Machine-learning estimates, not calculations

1. cubic CsPbF3(100) on top of tetragonal Zr3GeO8(001): ML-estimated r2SCAN+rVV10 work of separation 1 J/m²